Fd-3m Ge(110) on Pnma LaGaO3(100) | ML-r²SCAN+rVV10 with HSE06 band edges | valence offset (film less substrate) 4.25 eV